Machine-learning estimates, not calculations

According to ML-predicted HSE06, the complex formed by Cd incorporated on the Hf sublattice and an interstitial vanadium atom in monoclinic hafnium(IV) oxide (remark: shallow levels aren't counted) has an ε(0/−1) − Ev of 3.82 eV.

According to surrogate HSE06, C on Zn's site next to S on Se's site in zinc-blende ZnSe [F-43m] (remark: shallow levels aren't counted) has an ε(0/−2) − Ev of 2.24 eV.

According to ML-estimated HSE06, the complex formed by Be incorporated on the Si sublattice and an interstitial Co atom (Be_{Si}–Co_{i}) in 4H-carborundum [P63mc] (remark: shallow levels aren't counted) has an ε(0/−1) − Ev of 1.59 eV.

According to ML-estimated HSE06, the complex formed by F incorporated on the P sublattice and Li incorporated on the Ga sublattice (F_{P}–Li_{Ga}) in GaP (gallium monophosphide) (remark: shallow levels aren't counted) has an ε(−1/−2) − Ev of 1.8 eV.

At the estimated HSE06 level, the complex formed by Al incorporated on the Zn sublattice and an interstitial Cr atom (Al_{Zn}–Cr_{i}) in monoclinic InGaZnO4 (indium gallium zinc oxide) [P2/m] (alloy in an ordered configuration) (remark: shallow levels aren't counted) shows an ε(+3/+2) − Ev of 1.57 eV.

According to surrogate HSE06, the complex formed by Nb incorporated on the In sublattice and S incorporated on the O sublattice (Nb_{In}–S_{O}) in bixbyite diindium trioxide (remark: shallow levels aren't counted) has an ε(+4/+2) − Ev of 1.01 eV.

At the ML-predicted HSE06 level, the complex formed by B incorporated on the Si sublattice and Ca incorporated on the Si sublattice (B_{Si}–Ca_{Si}) in quartz (silicon(IV) oxide) [P3221] (remark: shallow levels aren't counted) shows an ε(+1/0) − Ev of 0.85 eV.

According to surrogate HSE06, the complex formed by Se incorporated on the N sublattice and Te incorporated on the N sublattice (Se_{N}–Te_{N}) in beta-trisilicon tetranitride (remark: shallow levels aren't counted) has an ε(+2/0) − Ev of 3.97 eV.

According to estimated HSE06, the complex formed by Sn incorporated on the Al sublattice and an interstitial vanadium atom in corundum (aluminum(III) oxide) (remark: shallow levels aren't counted) has an ε(−1/−2) − Ev of 7.61 eV.

According to surrogate HSE06, the complex formed by a substitutional Ge impurity and a substitutional Pd impurity (Ge_{Si}–Pd_{Si}) in Si (elemental silicon) (remark: shallow levels aren't counted) has an ε(+2/+1) − Ev of 0.02 eV.

At the estimated HSE06 level, the complex formed by S incorporated on the O sublattice and Sc incorporated on the Hf sublattice (S_{O}–Sc_{Hf}) in monoclinic ordered Hf0.5Zr0.5O2 [Pc] (alloy in an ordered configuration) (remark: shallow levels aren't counted) shows an ε(+3/+1) − Ev of 1.83 eV.

At the ML-predicted HSE06 level, the complex formed by N incorporated on the O sublattice and Na incorporated on the Y sublattice (N_{O}–Na_{Y}) in cubic yttrium sesquioxide [Ia-3] (remark: shallow levels aren't counted) shows an ε(−2/−3) − Ev of 3.48 eV.